Surrogate-model predictions for materials that may not exist (not calculations):

ML-r2SCAN+U predicts that Mg₃CuFe₄Mo₄O₁₆ in Cm has a K_0 of 167 GPa.
ML-r2SCAN+rVV10 gives a (110) slab of Sn₄GeSiS₈ in Pmc2₁ a surface energy of 0.26 J/m².
ML-r2SCAN gives RbZn4SbTe3O16 in P2/m a m_e* of 0.37 m_e.
ML-r2SCAN gives zirconium dissolved at low concentration in Al in P4₁32 an E_sol relative to the pure solute element of -1.23 eV.
ML-r2SCAN gives Y₂NiAg₂Sb in I4mm a shear elastic modulus of 34.8 GPa.
ML-r2SCAN+rVV10 predicts that Na₂Tl₄Ge₆Te₅S₁₀ in P1̄ has a K_0 of 18.2 GPa.
ML-r2SCAN on a learned potential's paths predicts that V migration by the vacancy mechanism in V35Ni3BMo7 in Cmcm (path: the easiest) has a migration energy barrier of 0.70 eV.
ML-r2SCAN+U predicts that a (110) slab of AlVO₄ in C222₁ (from the bulk band edges) has an ionization potential (IP) of 8.80 eV.
ML-PBE0 predicts that Be on B's site in BN in F-43m (remark: further charges may be stable) has a donor level (1+/0) above E_v of 0.01 eV.
ML-r2SCAN gives TiCu2Zn3 in Cmmm a K_0 of 127 GPa.
ML-r2SCAN+rVV10 gives single-layer antimony telluride supported on palladium ditelluride a work of adhesion W_adh for rigid separation of 0.32 J/m².
ML-HSE06 predicts that AuAlS in Pnma has an estimated VBM–CBM gap of 1.02 eV.
ML-r2SCAN predicts that tetragonal NdNbO₄ (remark: without LO-TO splitting) has a highest phonon wavenumber at q = 0 (without LO–TO splitting) of 812 cm⁻¹.
ML-r2SCAN predicts that ordered Sc₀.₇₅Al₀.₂₅N in P4mm has a formation energy of -1.88 eV atom⁻¹.
ML-r2SCAN with HSE06 band edges gives C on the O site in KNiAs₃O₉ in P6̄c2 (in the growth that favours it most) (remark: further charges may be stable) a defect formation enthalpy with the Fermi energy at midgap of 5.97 eV.
ML-r2SCAN gives Mg4B5 in I4/mmm a formation energy of -0.04 eV atom⁻¹.
ML-r2SCAN+rVV10 gives monolayer WSSe (S side down) on TiC(100) a work of adhesion W_adh for rigid separation of 0.43 J/m².
ML-r2SCAN+rVV10 predicts that amorphous Si-Na-O-N (cation ratio Si:Na = 78:22, N/(N+O) = 0.43) (remark: a learned potential made the glass) has a formation energy per atom (E_form) of -2.03 eV atom⁻¹.
ML-r2SCAN+rVV10 predicts that amorphous Ta75Al25 at 2.384 g/cm³ (remark: a learned potential made the glass) has a formation energy per atom (E_form) of 0.19 eV atom⁻¹.
ML-r2SCAN gives amorphous SiO2/HfO2 with an oxide layer of 50% Al and 50% Ba (remark: a learned potential made the glass; this method failed a lab check; the HfO2 is largely crystalline) a threshold voltage shift ΔV_th of -0.737 V.
ML-HSE06 with spin–orbit coupling gives the junction between aluminum arsenide and AlAs₀.₈₇₅Sb₀.₁₂₅, (001) orientation, at the in-plane lattice constant of AlAs₀.₇₅P₀.₂₅ (remark: this method failed a lab check) a barrier height for electrons going from AlAs to AlAs₀.₈₇₅Sb₀.₁₂₅ of -0.07 eV.
ML-r2SCAN with HSE06 band edges predicts that N on Te's site in Cu2MnSnTeSe3 in Cm (remark: further charges may be stable) has an acceptor level (0/1-) above E_v of 0.04 eV.
ML-r2SCAN+rVV10 predicts that a neutral Ga vacancy in Bi₂Ga₃Ge in Fmmm (Ga-rich) has a formation enthalpy of 0.35 eV.
ML-r2SCAN and r2SCAN+rVV10 predicts that La₅Al₂VCrS₁₃ in P1̄ has an ε_inf of 7.18.